Calculated results with some random noise added

crystal, symmetry, system, theory, remark, result
alpha-GaN, -, Fe on Ga's site next to interstitial N, approximate HSE06, -, position of the +2/+1 level above the VBM 0.66 eV
monoclinic HfO2, -, N on O's site next to interstitial Cu, approximate HSE06, -, energy released by the reaction N_O(-1) + Cu_i(+2) → N_O–Cu_i(+1) 0.51 eV
4H-silicon carbide, "P6_3mc, no. 186", complex formed by vanadium on the silicon site and fluorine on the carbon site, approximate HSE, -, complex binding energy for F_C^{•} + vanadium_Si′ → (F_C-vanadium_Si)^{×} (positive if bound) 1.58 eV
monoclinic ZrO2, P21/c, Cl at an O site beside Ca at a Zr site, approximate HSE06, the host may rearrange around Ca_Zr–Cl_O(+3); Ca_Zr–Cl_O(+3) may not be converged; the host may rearrange around Ca_Zr(0); the host may rearrange around Cl_O(+3), binding energy of the +3 complex 0.65 eV